ML estimates for possibly hypothetical materials.

- tetragonal BeCa2N2 in I4/mmm: ML-r2SCAN hole mass 1.04 m_e
- interface of SrTi0.25Hf0.75O3 with BiIn0.25Sc0.75O3, strained to BaZr0.75Sn0.25O3 (001): an ML model of a dielectric-dependent hybrid + spin-orbit coupling (remark: this method failed a lab check) electron barrier from the first layer into the second -0.38 eV
- rhombohedral TlBiTe2(10-14) with a cubic LaPb3(100) overlayer: ML-r2SCAN+rVV10 with HSE06 band edges (remark: this method failed a lab check) electron barrier -0.53 eV
- trigonal URuCaO6 in P312: ML-r2SCAN and HSE06 static dielectric constant 15.4
- monoclinic ThCoCl6 in C2/c: ML-HSE06 predicted band gap 4.33 eV
- Rb2AgP2 in Cmcm: ML-r2SCAN+rVV10 predicted band gap 0.72 eV
- cubic GaP(111)A/rhombohedral NiTiO3(0001) interface: ML-r2SCAN+rVV10 with HSE06 band edges valence offset (film less substrate) 2.53 eV
- BaTiF6 in Fm-3m: ML-HSE06 electronic permittivity 1.95
- cubic NaCl(110)/orthorhombic AlGaN2(100) [wurtzite (11-20)] stack, lattice match 2: ML-r2SCAN+rVV10 (remark: this method failed a lab check) work of separation 0.77 J/m²
- YCoNiSi2 in I-4m2: ML-r2SCAN formation energy -0.81 eV per atom
- CdAl3Sb5 in C2, (001) surface, from the bulk band edges: ML-HSE06 ionization energy 4.90 eV
- orthorhombic BiAgSCl2 in Cmcm, Ni substitutional on Bi (Ni(Bi)): ML-r2SCAN with HSE06 band edges (remark: further charges may be stable) transition level above valence band (0/-1) 0.28 eV
- rhombohedral Rb5Ba3AgH24Rh4 in R-3m: ML-r2SCAN static dielectric constant 9.6
- ZrSe2 in P-3m1, (11-20) surface: an ML model of the study of adsorption in HSE06+D4 (starting from r2SCAN+rVV10's structures) adsorption energy of CO by HSE06+D4 -0.79 eV
- In0.625Al0.375As/In0.8125Al0.1875P on InP(110): ML-HSE06 + spin-orbit coupling (remark: this method failed a lab check) electron barrier from the first layer into the second 0.09 eV
- Mg2Ti4Ga13Pt2 in I4/mmm: ML-r2SCAN (remark: without LO-TO splitting) highest zone-center phonon 300 cm⁻¹